Machine-learning estimates, not calculations

{"formula": "GaN", "case": "complex formed by Ga-site Sc and Ga-site Ni (Sc_Ga–Ni_Ga)", "xc": "surrogate HSE06 hybrid DFT", "binding energy of the complex (energy released on pairing) for neutral pair from neutral constituents [eV]": 0.05}
{"formula": "AlN", "case": "complex formed by Al-site Sc and Al-site Cd (Sc_Al–Cd_Al)", "xc": "surrogate HSE06 hybrid DFT", "binding energy of the complex (energy released on pairing) for neutral pair from neutral constituents [eV]": 0.07}
{"formula": "β-Ga2O3", "sg": "No. 12", "case": "complex formed by Ga-site Zr and Ga-site Zr (Zr_Ga–Zr_Ga)", "xc": "surrogate HSE06 hybrid DFT", "binding energy of the complex (energy released on pairing) for (Zr_Ga–Zr_Ga)^{2+} from Zr_Ga^{1+} + Zr_Ga^{1+} [eV]": -0.31}
{"formula": "InP", "case": "complex formed by the C interstitial and In-site Zn (C_i–Zn_In)", "xc": "surrogate HSE06 hybrid DFT", "binding energy of the complex (energy released on pairing) for (Zn_In–C_i)^{1+} from Zn_In^{1-} + C_i^{2+} [eV]": 1.4}
{"formula": "HfSiO4", "sg": "No. 141", "case": "complex formed by Hf-site Zn and Hf-site Al (Zn_Hf–Al_Hf)", "xc": "ML-predicted HSE06 hybrid DFT", "binding energy of the complex (energy released on pairing) for (Al_Hf–Zn_Hf)^{1-} from Al_Hf^{1-} + Zn_Hf^{0} [eV]": 0.77}
{"formula": "BeO", "sg": "P63mc", "case": "P migration by the interstitial mechanism, wurtzite, charge -1", "xc": "surrogate r2SCAN meta-GGA", "migration barrier [eV]": 1.52}
{"formula": "monoclinic HfO2", "sg": "No. 14", "case": "complex formed by O-site C and Hf-site B (C_O–B_Hf)", "xc": "surrogate HSE06 hybrid DFT", "remark": "shallow levels aren't counted", "E(3+/1+) - E_VBM [eV]": 3.05}
{"formula": "beta-SiC", "case": "complex formed by a Si-site vacancy and Si-site Ga (V_Si–Ga_Si)", "xc": "ML-predicted HSE06 hybrid DFT", "binding energy of the complex (energy released on pairing) for (Ga_Si–V_Si)^{1-} from Ga_Si^{1-} + V_Si^{0} [eV]": -0.03}
{"formula": "sinoite (Si2N2O)", "case": "complex formed by an O-on-N antisite and Si-site Fe (O_N–Fe_Si)", "xc": "ML-predicted HSE06 hybrid DFT", "binding energy of the complex (energy released on pairing) for (Fe_Si–O_N)^{1+} from Fe_Si^{0} + O_N^{1+} [eV]": 0.71}
{"formula": "hexagonal La2O3", "case": "complex formed by O-site S and La-site Re (S_O–Re_La)", "xc": "surrogate HSE06 hybrid DFT", "binding energy of the complex (energy released on pairing) for (Re_La–S_O)^{2+} from Re_La^{2+} + S_O^{0} [eV]": 1.07}
{"formula": "monoclinic ZrO2", "sg": "No. 14", "case": "complex formed by the Ni interstitial and an O-site vacancy (Ni_i–V_O)", "xc": "surrogate HSE06 hybrid DFT", "binding energy of the complex (energy released on pairing) for Fermi energy at the conduction band edge [eV]": 1.21}
{"formula": "alpha-Al2O3", "case": "complex formed by the N interstitial and Al-site Ca (N_i–Ca_Al)", "xc": "ML-estimated HSE06 hybrid DFT", "binding energy of the complex (energy released on pairing) for Fermi energy at the conduction band edge [eV]": -0.28}
{"formula": "ZnO", "case": "Sn_i diffusion, q=0", "xc": "ML-r2SCAN meta-GGA", "migration barrier [eV]": 0.9}
{"formula": "GaSb", "case": "complex formed by Ga-site Y and Sb-site As (Y_Ga–As_Sb)", "xc": "estimated HSE06 hybrid DFT", "binding energy of the complex (energy released on pairing) for neutral pair from neutral constituents [eV]": 0.27}
{"formula": "HfZrO4", "sg": "No. 7", "case": "complex formed by Hf-site Y and Hf-site Sc (Y_Hf–Sc_Hf), ordered alloy", "xc": "estimated HSE06 hybrid DFT", "binding energy of the complex (energy released on pairing) for (Sc_Hf–Y_Hf)^{1+} from Sc_Hf^{1+} + Y_Hf^{0} [eV]": 0.96}
{"formula": "α-quartz SiO2", "case": "complex formed by the K interstitial and the Fe interstitial (K_i–Fe_i)", "xc": "ML-predicted HSE06 hybrid DFT", "remark": "shallow levels aren't counted", "E(1+/1−) - E_VBM [eV]": 6.31}
{"formula": "InGaZnO4", "sg": "No. 10", "case": "complex formed by Ga-site Sc and In-site Al (Sc_Ga–Al_In), ordered alloy", "xc": "surrogate HSE06 hybrid DFT", "remark": "shallow levels aren't counted", "E(1+/0) - E_VBM [eV]": 0.1}
{"formula": "rutile SnO2", "sg": "No. 136", "case": "complex formed by Sn-site Sr and Sn-site Al (Sr_Sn–Al_Sn)", "xc": "surrogate HSE06 hybrid DFT", "binding energy of the complex (energy released on pairing) for neutral pair from neutral constituents [eV]": 1.32}
{"formula": "Si", "case": "complex formed by a Si self-interstitial and the Li interstitial (Si_i–Li_i)", "xc": "estimated HSE06 hybrid DFT", "remark": "shallow levels aren't counted", "E(0/1−) - E_VBM [eV]": 0.88}
{"formula": "cubic ZnS", "case": "complex formed by the C interstitial and S-site Cl (C_i–Cl_S)", "xc": "ML-HSE06 hybrid DFT", "binding energy of the complex (energy released on pairing) for neutral pair from neutral constituents [eV]": 1.84}
{"formula": "MgO", "case": "vacancy-mediated I diffusion on the O sublattice, q=+3", "xc": "ML-HSE06 hybrid DFT", "migration barrier [eV]": 2.88}
{"formula": "2H-WS2", "case": "complex formed by W-site Si and W-site Na (Si_W–Na_W)", "xc": "estimated HSE06 hybrid DFT", "binding energy of the complex (energy released on pairing) for (Na_W–Si_W)^{2-} from Na_W^{1-} + Si_W^{1-} [eV]": 0.84}
{"formula": "zircon-type ZrSiO4", "sg": "No. 141", "case": "As_i diffusion, q=+3", "xc": "ML-predicted HSE06 hybrid DFT", "migration barrier [eV]": 1.34}
{"formula": "β-Si3N4", "case": "complex formed by a N-site vacancy and N-site As (V_N–As_N)", "xc": "estimated HSE06 hybrid DFT", "remark": "shallow levels aren't counted", "E(1−/2−) - E_VBM [eV]": 4.91}